formula  space group  case  method  remark  result
rhombohedral NdY3Al6Cu12Au2  R3m  -  ML-r²SCAN  -  plasma frequency 3.72 eV
amorphous Te58In19Se23  -  -  ML-r²SCAN+rVV10  a learned potential made the glass  formation energy -0.17 eV/atom
monoclinic PSe2  C2  -  ML-r²SCANh  -  static permittivity 9.2
tetragonal CdP2  P43212  Ta-on-P substitution  an ML model of the study of a defect (r²SCAN, against HSE06's band edges)  further charges may be stable  defect's formation energy in mid-gap, under the growth that favours it 4.54 eV
tetragonal Mn5Si3O12  I41/a  O vacancy hopping, ion charge: -2, path: the easiest  ML-r²SCAN+U on a learned potential's paths  -  migration barrier 0.70 eV
rhombohedral ordered In1.5Ga0.5O3  R-3  interstitial H atom  ML-DD-RSH-CAM  further charges may be stable  transition level above valence band (+1/0) 4.09 eV
orthorhombic Ba2GeSe2S2  Ama2  neutral S vacancy, S-rich  ML-r²SCAN  -  defect formation energy 2.27 eV
rhombohedral LiSmSe2  R-3m  Au-on-Li substitution  ML-r²SCAN+rVV10 with HSE06 band edges  further charges may be stable; 4f levels left out  transition level above valence band (+1/0) 0.56 eV
tetragonal Sc2InTe  P4/nmm  neutral Te vacancy, Te-rich  ML-r²SCAN  -  defect formation energy 3.67 eV
rhombohedral YAg3Cl6  R-3  -  ML-r²SCAN+rVV10  -  mean electron mass 0.41 electron masses
monoclinic Na2UTiO6  P21/c  Ti-on-Na antisite defect  ML-HSE06  further charges may be stable  transition level above valence band (+1/0) 3.16 eV
tetragonal CaPdCuSi2  I-4m2  -  ML-r²SCAN  -  energy of formation -0.62 eV per atom
MnS(100) on a LaVO4(010) substrate  -  -  ML-r²SCAN+rVV10  this method failed a lab check  work of separation 0.73 J/m²
cubic CeAl2(311) slab  Fd-3m  -  ML-r²SCAN  -  adsorption energy of Cl by r2SCAN -2.57 eV
hexagonal Zr6AlP2  P-62m  -  ML-r²SCAN  -  bulk modulus 129 GPa
cubic Co11Ni2Pd3  Pm-3m  -  ML-r²SCAN  -  estimated band gap 0.00 eV